A fitted model's guesses for known or invented materials (not simulated directly).

We ran ML-r²SCAN on the (101) surface of NaZrSb (P4/nmm) and found that its surface energy γ is 0.7 J/m².
When the (21-30) surface of BaBi2O(BO3)2 (P63/m) is calculated with ML-r²SCAN, the surface energy γ is 0.5 J/m².